Fe–Cr–P amorphous alloy (73 at.% Fe, 8 at.% Cr and 19 at.% P) by ML-r²SCAN (remark: a learned potential made the glass; the modulus is about 15% above a fully relaxed glass's) => Young's modulus of elasticity 145 GPa